Estimates for ideal, clean interfaces

crystal  theory  remark  work of separation [J/m²]
Fm-3m SrSe(100)/6H SiC(0001)A  ML-predicted r²SCAN+rVV10  -  0.94
P21/c TaON(100) on Fm-3m BaSe(100)  ML-predicted r²SCAN+rVV10  -  0.55
Pa-3 MgTe2(110) on Immm RbO(001)  ML-predicted r²SCAN+rVV10  -  0.4
P4₂/mnm IrO₂(110)/P6₃/mmc Nd(0001)  ML-predicted r²SCAN+rVV10  -  5.18
F-43m BeTe(100)/Aem2 Bi₂TeO₅(100)  ML-predicted r²SCAN+rVV10  -  1.03
R-3 Mo3Te4(01-12) on P42/mnm TiO2(100)  ML-predicted r²SCAN+rVV10  this method failed a lab check: work of separation  0.16
Im-3m Na(111)/P6₃/m Si₃N₄(10-10)  ML-predicted r²SCAN+rVV10  this method failed a lab check: work of separation  1.69
F-43m BP(110)/Cmc2₁ BaZnF₄(110)  ML-predicted r²SCAN+rVV10  -  0.94